Machine-learning estimates (not first-principles results).

NdRuAsO [P4/nmm] was studied in ML-r2SCAN, where its reflectance at 650 nm equals 43.4 %. Within ML-r2SCAN, the Sc-Pt-Cu compound ScPt₃Cu₂ [Pmc2₁] is found to have a reflectance at 650 nm of 60.2 %. Hf₂CGa [R3̄m] was studied in ML-r2SCAN, where its reflectance at 650 nm equals 51.9 %. the Ru-Ir-Zn compound RuIr₆Zn [P4/mmm] was studied in ML-r2SCAN, where its reflectance at 650 nm equals 75.8 %. magnesium manganese ruthenium nitride (Mg₂MnRuN₄) [P1̄] was studied in ML-r2SCAN, where its reflectance at 650 nm equals 42.0 %. Within ML-r2SCAN, the Hf-Mg-Zn-Rh compound Hf₃Mg₂ZnRh [Cmmm] is found to have a reflectance at 650 nm of 60.8 %. Sr5Rh14B10 [Fmmm] was studied in ML-r2SCAN, where its reflectance at 650 nm equals 50.0 %. Within ML-r2SCAN, the Ba-Ag-Zn compound Ba₂Ag₂Zn₁₅ [R3̄m] is found to have a reflectance at 650 nm of 69.9 %. In3SbGe2 [Immm] was studied in ML-r²SCAN+rVV10, where its reflectance at 650 nm equals 70.1 %. Cu12Ga3Zn [Pmmm] was studied in ML-r2SCAN, where its reflectance at 650 nm equals 80.6 %. Within ML-r2SCAN, scandium zirconium nitride (ScZr₁₁N₁₆) [C2/m] is found to have a reflectance at 650 nm of 28.8 %. Within ML-r2SCAN, the Ti-Ta-La compound TiTa₆La₅ [Immm] is found to have a reflectance at 650 nm of 61.7 %. Sr₂Am₂Ta₃V₅O₂₂ [P2/m] was studied in ML-r²SCAN+U, where its reflectance at 650 nm equals 12.9 %. SrMgGe2 [Pmc21] was studied in ML-r2SCAN, where its reflectance at 650 nm equals 42.7 %. Within ML-r2SCAN, La₂ZrNiMn₂Al₃ [Amm2] is found to have a reflectance at 650 nm of 56.6 %. LaAu2AlSi [P4/nmm] was studied in ML-r2SCAN, where its reflectance at 650 nm equals 46.2 %. the Ta-Nb-Ga compound TaNb₅Ga₂ [P4̄m2] was studied in ML-r2SCAN, where its reflectance at 650 nm equals 58.7 %. Within ML-r2SCAN, PtCu2Ge [P63/mmc] is found to have a reflectance at 650 nm of 57.5 %. the La-Pt-Ga compound La₂Pt₂Ga₃ [C2/m] was studied in ML-r2SCAN, where its reflectance at 650 nm equals 58.8 %. the Sr-Pt-Sn compound Sr₂Pt₂Sn [Immm] was studied in ML-r2SCAN, where its reflectance at 650 nm equals 53.7 %. Mn₂CN [R3̄m] was studied in ML-r2SCAN, where its reflectance at 650 nm equals 51.9 %. the Ba-Sr-Ca-Au compound BaSrCaAu₂ [C2/m] was studied in ML-r2SCAN, where its reflectance at 650 nm equals 67.4 %. LaNiSbO [P4/nmm] was studied in ML-r2SCAN, where its reflectance at 650 nm equals 31.2 %. Within ML-r2SCAN, the La-Y-In-Al compound LaYInAl [F4̄3m] is found to have a reflectance at 650 nm of 62.0 %. the V-Ni-Pt compound VNi₃Pt₃ [P6₃/m] was studied in ML-r2SCAN, where its reflectance at 650 nm equals 69.2 %. the La-Zn-Ga-Rh compound La₈ZnGa₆Rh [Fmmm] was studied in ML-r2SCAN, where its reflectance at 650 nm equals 59.7 %. magnesium manganese silicide (MgMnSi₄) [C2/m] was studied in ML-r2SCAN, where its reflectance at 650 nm equals 49.0 %. BaRuBe12 [Fm-3c] was studied in ML-r2SCAN, where its reflectance at 650 nm equals 50.6 %. Within ML-r2SCAN, the Ba-Mg-Ni compound BaMgNi [P4/nmm] is found to have a reflectance at 650 nm of 57.7 %. the Sr-Ni-Pb compound Sr₂Ni₅Pb₃ [P4/mbm] was studied in ML-r2SCAN, where its reflectance at 650 nm equals 53.8 %. the Hf-Rh-Bi compound Hf₆RhBi₂ [P6̄2m] was studied in ML-r2SCAN, where its reflectance at 650 nm equals 55.0 %. the Pd-In-Sn compound Pd₂InSn [Imma] was studied in ML-r2SCAN, where its reflectance at 650 nm equals 62.4 %.